# A fitted model's guesses for materials that may not exist (not calculations)

Task: estimate the ML-r2SCAN meta-GGA result for bismutocolumbite (BiNbO$_{4}$) (at 300 K).
Answer: isotopically pure lattice thermal conductivity 2.62 W/(m K)

Q: What does ML-r2SCAN+rVV10 give for AlF$_{3}$(11-20) (R-3c) on top of CaH$_{2}$(001) (Pnma), fit 2 (remark: this method failed a lab check)?
A: The work of separation is 1.28 J/m².

Task: estimate the ML-r2SCAN meta-GGA result for La$_{2}$AlO$_{3}$N (I4mm, No. 107).
Answer: static dielectric constant 31.7

Task: estimate the ML-HSE06 hybrid DFT result for amorphous S50Sc37Y13 oxynitride with 6% N (remark: a learned potential made the glass).
Answer: predicted gap with tail states 4.94 eV

Task: estimate the ML-r2SCAN meta-GGA result for the (110) surface of Sr$_{7}$HgO$_{8}$ (Fm-3m, No. 225) (from the bulk band edges).
Answer: ionization potential 3.63 eV

Task: estimate the ML-r2SCAN+rVV10 result for bilayer TaCo$_{2}$Te$_{2}$ (remark: this method failed a lab check).
Answer: work of separation 0.378 J/m²

Task: estimate the ML-r2SCAN meta-GGA result for H in Ni at 500 K.
Answer: free energy of segregation to grain boundaries -0.29 eV

Task: estimate the ML-r2SCAN meta-GGA result for Ag5(PO4)Mo (P4/nmm).
Answer: electron effective mass 0.49 m_e

Task: estimate the ML-r2SCAN meta-GGA result for Sc and Y on each other's sites in Sc7YO12 (I212121) (charge: 0).
Answer: energy to exchange two nearby atoms -0.19 eV

Task: estimate the ML-r2SCAN+rVV10 result for Sc$_{3}$InN$_{2}$ (P6$_{3}$/mmc, No. 194).
Answer: predicted band gap 0.00 eV

Task: estimate the ML-r2SCAN meta-GGA result for the Al$_{2}$O$_{3}$/crystalline HfVN$_{2}$ interface, with 7 interfacial O atoms per nm² (remark: a learned potential made the glass; this method failed a lab check).
Answer: effective work function 5.14 eV

Task: estimate the ML-r2SCAN meta-GGA result for the (100) surface of Sc6SSe5 (C2/m).
Answer: surface energy 0.51 J/m2